Estimates for ideal, clean interfaces

According to ML-estimated r2SCAN+rVV10, Fm-3m Co2MnGa(110)/I4/mcm CoSn2(100) has an ideal work of separation of 2.2 J m⁻². At the ML-estimated r2SCAN+rVV10 level, R-3 Mo3Te4(10-11) on Fm-3m ZrC(100) shows an ideal work of separation of 0.8 J m⁻². According to ML-estimated r2SCAN+rVV10, P6_3/mmc Ti3SiC2(0001)/Fm-3m Pd(110) has an ideal work of separation of 5.3 J m⁻². At the ML-estimated r2SCAN+rVV10 level, Pm-3m TiRu(100)/P4_2/mnm V8N(110) shows an ideal work of separation of 6 J m⁻². According to ML-estimated r2SCAN+rVV10, Pm-3m TiIr3(100) on R-3m Ti8C5(01-12) has an ideal work of separation of 4.8 J m⁻². At the ML-estimated r2SCAN+rVV10 level, F-43m HoAuSn(110)/R-3 Y6WO12(01-12) shows an ideal work of separation of 1.8 J m⁻². At the ML-estimated r2SCAN+rVV10 level, P6/mmm TaB2(10-12)/Fm-3m ScSe(100) shows an ideal work of separation of 2 J m⁻². According to ML-estimated r2SCAN+rVV10, Pnnm Zr2Se(110) on C2/m Hf2Te(100) has an ideal work of separation of 2.2 J m⁻². According to ML-estimated r2SCAN+rVV10, Cd(0001) on top of NbSi2(11−21) (C40 type) (remark: this method has passed no lab check, and failed one on pairs that react) has an ideal work of separation of 1.8 J m⁻². At the ML-estimated r2SCAN+rVV10 level, Fd-3m LaRu2(110)/Fm-3m InTe(110) shows an ideal work of separation of 2.2 J m⁻². At the ML-estimated r2SCAN+rVV10 level, I4/mmm TiAl3(001)/I4_1md TaAs(001) shows an ideal work of separation of 4.4 J m⁻². At the ML-estimated r2SCAN+rVV10 level, F-43m InAs(100)/Fdd2 Ba3P4(110) shows an ideal work of separation of 1 J m⁻². According to ML-estimated r2SCAN+rVV10, I-4 ZnAl2Se4(100)/P2_1/m HfSe3(001) has an ideal work of separation of 0.2 J m⁻². According to ML-estimated r2SCAN+rVV10, W(110) on C-ended Ti3AlC(001) (antiperovskite structure) (remark: this method has passed no lab check, and failed one on pairs that react) has an ideal work of separation of 4.7 J m⁻². According to ML-estimated r2SCAN+rVV10, R3m ZrCl2(0001)/P2_13 ZrOS(100) has an ideal work of separation of 0.3 J m⁻². At the ML-estimated r2SCAN+rVV10 level, Fm-3m Cu(110)/Pmmn Cu3Al(100) shows an ideal work of separation of 3 J m⁻². According to ML-estimated r2SCAN+rVV10, Ba(110) on B-ended TaB2(0001) (aluminium diboride structure) (remark: this method has passed no lab check, and failed one on pairs that react) has an ideal work of separation of 2.6 J m⁻². According to ML-estimated r2SCAN+rVV10, Cmcm CaTi2O4(001)/Im-3m W(110) has an ideal work of separation of 2.3 J m⁻². According to ML-estimated r2SCAN+rVV10, Im-3m W(110) on Pnma BaH2(011) (remark: this method failed a lab check: work of separation) has an ideal work of separation of 1.9 J m⁻². At the ML-estimated r2SCAN+rVV10 level, P4_2/mnm RuO2(100)/Fm-3m HfN(100) shows an ideal work of separation of 3.4 J m⁻². At the ML-estimated r2SCAN+rVV10 level, I-42m Cu2CdSnS4(001)/P4/nmm AgLaOS(102) shows an ideal work of separation of 0.7 J m⁻². According to ML-estimated r2SCAN+rVV10, P4/mmm CoPt(101)/Pnma HfSi(110) has an ideal work of separation of 3.5 J m⁻². At the ML-estimated r2SCAN+rVV10 level, Im-3m Li(111)/Fm-3m Al(110) shows an ideal work of separation of 1.6 J m⁻². At the ML-estimated r2SCAN+rVV10 level, C2/m MgV2O6(10-1)/P4_2/nmc HfO2(001) shows an ideal work of separation of 1.1 J m⁻².